# Values estimated by a neural network for materials that may not exist (not first-principles results)

Task: estimate the ML-DFT (r2SCAN) result for Ba3RuN3 in P63/m.
Answer: electrical resistivity at 300 K 182 μΩ·cm

Q: What does ML-r²SCAN with hybrid band edges give for amorphous Y₀.₇Si₀.₃O₁.₄₁N₀.₁₆/4H-SiC (remark: a learned potential made the glass; this method failed a lab check)?
A: The CBO (Y₀.₇Si₀.₃O₁.₄₁N₀.₁₆ relative to 4H-SiC) is 0.93 eV.

Q: What does ML-r²SCAN with hybrid band edges give for amorphous Zr₀.₇Ga₀.₃O₁.₈₅/In₂AsP (remark: a learned potential made the glass; this method failed a lab check)?
A: The CBO (Zr₀.₇Ga₀.₃O₁.₈₅ relative to In₂AsP) is 2.47 eV.

Q: What does ML-r²SCAN+rVV10 give for Br3 K6 O1 in R3̄c?
A: The formation energy is -1.50 eV per atom.

Task: estimate the ML-r²SCAN+rVV10 result for neutral V_O in As5 Fe4 Na5 O24 S1 in I4̄c2 (under oxygen-rich conditions).
Answer: defect formation enthalpy ΔHf 1.63 eV

Task: estimate the ML-DFT (r2SCAN) result for Ga2 Hf3 P1(011) in Pbcm.
Answer: ΔE_CO* (r2SCAN) -2.36 eV

Q: What does ML-r²SCAN with HSE06 band edges give for BeTe(001) with a Zr₂Cu overlayer (remark: this method failed a lab check)?
A: The Ec − EF at the interface is 1.53 eV.

Q: What does ML-DD-RSH-CAM give for vanadium substituting for tin in C2 O6 Sn1 in P2₁/c (remark: further charges may be stable)?
A: The charge-state transition level (0/-1) referenced to the VBM is 3.56 eV.

Task: estimate the ML-DFT (r2SCAN) result for ordered RbSe₀.₅S₀.₅(010) in P2₁/c.
Answer: IP 3.28 eV

Task: estimate the ML-DFT (r2SCAN) result for Ag3 Al1 Ca6 La8 Sr4 in C2/m.
Answer: bulk modulus K 22.0 GPa

Task: estimate the ML-DFT (r2SCAN) result for C3 Nb4 S4 in R3̄m.
Answer: bulk modulus K 56 GPa

Task: estimate the ML-DFT (r2SCAN) result for Ba7Cd2Ca4Pb4O21 in C2/m.
Answer: formation energy -2.29 eV per atom

Task: estimate the ML-hybrid DFT (HSE06) result for La1 Mg1 O4 Sc1 in P2₁/c.
Answer: electronic dielectric constant 3.99

Task: estimate the ML-DFT-PBEsol result for Ag9 Sb4 Sr1 in I4/mcm.
Answer: electrical resistivity at 300 K 44.6 μΩ·cm

Q: What does ML-hybrid DFT (HSE06) give for Ga1 Hg1 N1 O1 in Pca2₁?
A: The predicted band gap is 1.13 eV.

Task: estimate the ML-r²SCAN+rVV10 result for amorphous As28Te59Se13 (remark: a learned potential made the glass).
Answer: formation energy 0.10 eV per atom

Q: What does ML-r²SCAN+U give for Al1 Fe1 O8 V2 in C2/m?
A: The me* is 10.1 m₀.

Task: estimate the ML-r²SCAN+rVV10 with HSE06 band edges result for N_O in Cl1 O1 Sc1 in Pmmn (at the chemical potential limit most favorable to the defect) (remark: further charges may be stable).
Answer: formation energy (EF = Eg/2) 1.20 eV

Task: estimate the ML-r²SCAN with hybrid band edges result for amorphous Ho₀.₉Zr₀.₁O₂/GaAs (remark: a learned potential made the glass; this method failed a lab check; 4f levels left out).
Answer: CBO (Ho₀.₉Zr₀.₁O₂ relative to GaAs) 1.94 eV

Task: estimate the ML-DFT (r2SCAN) result for Au3 Li3 Mn2 Ni4 in Pnna.
Answer: shear modulus G 48.2 GPa

Q: What does ML-DFT (r2SCAN) give for F8 K1 O3 Sc3 Te1 in P1̄?
A: The low-frequency dielectric constant is 10.0.

Q: What does ML-r²SCAN+rVV10 give for Ir(111) deposited on Si-terminated Mo₅Si₃(110) (remark: this method failed a lab check)?
A: The work of interfacial separation per unit area is 4.34 J/m².

Task: estimate the ML-DFT (r2SCAN) result for a TiZr/amorphous ZrO₂ gate stack (remark: a learned potential made the glass; this method failed a lab check).
Answer: effective workfunction Φ_eff 3.73 eV

Task: estimate the ML-r²SCAN+rVV10 result for K1 Nb1 Te2 in P6₃/mmc (T/K = 300).
Answer: isotopically pure lattice thermal conductivity 5.0 W/(m K)